> what's the room-temperature ML-estimated highest phonon frequency of KFePd<sub>6</sub>N<sub>3</sub>O<sub>3</sub>?
780 cm⁻¹
BaTlAsS<sub>4</sub> displays an ML-estimated bandgap of 2.37 electronvolts.
RbP<sub>3</sub>O<sub>8</sub> is described by an ML-estimated highest phonon frequency of 1426 cm⁻¹.
Hi all, just a reminder that the ML-estimated band gap E_g of Na<sub>2</sub>HRu<sub>3</sub>N<sub>3</sub>O<sub>3</sub> is 1.24 eV.